Estimates, from a fitted model

For each compound: ML-estimated bandgap [electron volts]; ML-estimated thermal conductivity λ [W/(m K)]
Hg3PS4Cl | 2.64 0.48
Y4GaSbS4.05Se4.95 | 1.62 0.79
K2SiSe3 | 2.75 0.9
CsYS2 | 3.89 2.3
ZrCd2Ag2S5 | 1.72 0.61
K2.94Cs0.06P (P6_3/mmc) | 1.11 1.1
Ca2B4H2O9 | 6.83 3.3
Mg0.7Ca0.3FeSeS | 1.22 1.8
RbDyCdTe3 | 1.77 0.76
Mn0.07TePb0.93 | 0.39 1.6
GdCd3P3 | 0.95 2.7
KNa0.9Ag0.1SnF6 | 4.81 1.6
SnI0.03Br1.97 | 3.30 0.68
Na2ZnSnSe4 | 2.05 0.9
Cr0.05Fe0.95Br2 | 3.96 1.8
SrHgSnSe4 | 2.06 0.52
SrLi2Sn2S5 | 2.04 1.0
AlSb0.11As0.89 | 1.91 24
Mn0.9Cd0.1Cl2 | 5.11 1.9
CsHfNbS5 | 1.57 0.9
Ce8As2S15 | 2.11 1.1
La3V3SiSe6O26 | 2.82 1.5
K2Sr2NiS2O2 | 1.76 1.6
Pb0.25Ba0.75Ti8O16 | 2.94 2.3
NiHO2 | 0.85 7.9
YTa0.97Nb0.03O4 (C2/c) | 4.90 3.2
BaScAlSe4 | 2.59 0.9
CrTeI (C2/m) | 0.83 2.3
TlBiP2Se0.06S5.94 | 1.82 0.69
In8Sn2H2O17 | 3.26 5.2
Bi3Pb3S2F11 | 3.12 0.65
CsLuSe2O6 | 5.01 1.5